Rough figures, taken from calculations and perturbed at random.

For the binding energy Eb (> 0 is attractive) for neutral defects of a tin–aluminum defect pair (Sn_In–Al_Ga) in IGZO (P2/m, ordered mixed crystal), approximate hybrid DFT (HSE06) yields about 0.1 eV.
Applied to a silicon–sulfur defect pair (Si_Zn–S_O) in wurtzite zinc(II) oxide, approximate DFT (r2SCAN) gives the E_rel (lowest found at r = 3.23 Å, q = +2, zero at the nearest pair) as -0.56 eV.
For vacancy-mediated zirconium diffusion on the tantalum sublattice in WC-type tantalum mononitride (P-6m2), the highest transition state energy for dopant hopping at the approximate DFT (r2SCAN) level of theory is about 1.70 eV.
At the approximate r2SCAN+rVV10 with HSE06 band edges level, the φBn for osmium(0001) deposited on scandium oxide (110) (bixbyite type) is about 1.9 eV.
Method: approximate DFT (r2SCAN); property: highest transition state energy for dopant hopping; structure: vacancy-mediated fluorine diffusion on the oxygen sublattice in monoclinic hafnia (P2_1/c, 1+ charge state); value: about 2.6 eV.
Here the W_sep for a platinum manganese (110) [P4/mmm]/IrGe(101) [Pnma] stack is given by approximate r2SCAN+rVV10 as about 3.27 J/m².
Checked the approximate r2SCAN (VASP, relaxed, force limit: 0.01) impurity segregation energy from the bulk for the tin dopant replacing germanium at site 5 of atomic plane 2 (coordinated by 3 Ge and 1 Si) at the interface between Si0.5Ge0.5 and amorphous Ti0.50(Si,Ge)0.50, wide sample 9 and got about -0.72 eV.
At the approximate r2SCAN+rVV10 with HSE06 band edges level, the valence band offset of Cu2GeSe3 with respect to P for the copper germanium selenide (010) [Cc]/phosphorus(010) [Cmce] interface is about -0.49 eV.
If approximate r2SCAN+rVV10 with HSE06 band edges is used for the cadmium sulfide (11-20) [P6_3mc]/germanium dioxide (10-11) [P3_121] interface, the resulting valence band offset of CdS with respect to GeO2 is 2.51 eV.
